intermetallic Y4PdCu2Ag (R-3m, #166) by ML-r2SCAN -> bare plasma frequency ωpl 4.81 eV
ZnS0.0625Se0.875Te0.0625–In0.375Ga0.625As0.5625P0.4375 heterointerface, coherently strained to (001)-oriented GaAs by ML-HSE06+SOC (remark: this method failed a lab check) -> valence band offset of the first layer with respect to the second layer -0.64 eV
cesium lanthanum yttrium sulfide Cs3LaY2S6 (C2/m, #12), (20-3) surface by ML-r2SCAN+rVV10 -> surface energy γ 0.52 J m⁻²
holmium tungsten oxide Ho2W2O7 (C2/m, #12) by ML-r2SCAN+U (remark: without LO-TO splitting) -> highest optical phonon frequency at Γ 780 cm-1
C9H15NO3 (P21), C on H's site by ML-r2SCAN with HSE06 band edges (remark: further charges may be stable) -> trap level Et − Ev (+/0) 2.25 eV
Sr3Zn9In4O8 (I4/mmm) by ML-r2SCAN -> estimated VBM–CBM gap 0.00 eV
intermetallic Ca3In2Pt9W (Cm, #8) by ML-r2SCAN -> shear elastic modulus 52 GPa
Ca2Sc2Ge4O13 (P21/m, #11), 300 K by ML-r2SCAN -> lattice thermal conductivity κ_pure of isotopically pure material 2.62 W m-1 K-1
intermetallic Ni6Au2Ga (P-6m2, #187) by ML-r2SCAN -> estimated VBM–CBM gap 0.00 eV
amorphous Bi31Sb13S56 by ML-r2SCAN (remark: a learned potential made the glass) -> static dielectric constant ε0 23.8
melt-quenched amorphous S0.57Sb0.25Ge0.18 by ML-r2SCAN+D3 (remark: a learned potential made the glass) -> estimated energy gap excluding band tails 1.86 eV
In0.125Al0.375Ga0.5N–Ga0.375Al0.625N heterointerface, coherently strained to (0001)-oriented ZnO by ML-HSE06+SOC (remark: this method failed a lab check) -> valence band offset of the first layer with respect to the second layer 0.14 eV
KNbO2F2 (P21), W on Nb's site, in the growth that favours it most by ML-r2SCAN with HSE06 band edges (remark: further charges may be stable) -> ΔHf (EF = E_VBM + Eg/2) -1.54 eV
melt-quenched amorphous Ge0.35Se0.25Si0.24Te0.16 by ML-r2SCAN+rVV10 (remark: a learned potential made the glass) -> formation energy -0.02 eV/atom
melt-quenched amorphous titanium lutetium oxynitride (Ti0.91Lu0.09O0.782N0.782) by ML-r2SCAN with HSE06's shift (remark: a learned potential made the glass; this method failed a lab check) -> estimated E_Tauc 2.92 eV
bismuth vanadium oxide BiVO3 (Pnma, #62), (121) surface by ML-r2SCAN -> surface energy γ 0.80 J m⁻²